Output of a DFT surrogate for possibly hypothetical materials (not calculations):

- hexagonal CoPb8 in P-62m, #189: ML-r2SCAN Im ε_inter at ħω = 3 eV 16.6
- monoclinic Sr2GaPbN in P2_1/m, #11: ML-r2SCAN Im ε_inter at ħω = 3 eV 10.3
- Y3Rh5Si2 in P4/mbm: ML-r2SCAN Im ε_inter at ħω = 3 eV 10.3
- rhombohedral Ti2Zn4Ni3Pd3 in R-3m, #166: ML-r2SCAN Im ε_inter at ħω = 3 eV 17.0